Estimates, from a fitted model

Table. ML-estimated mean atomic volume [Å³].
ordered K0.5Rb0.5VO3, 16.85
YNi2Ga, 16.23
Sm3TaO7, 13.94
ZnCl2O8, 13.20
NaGd6Se4Br6O8, 21.3
SbTe6H24C24Cl3, 13.57
CuH6SN2, 10.38
Cs2Gd2MgSi4S12F2, 24.7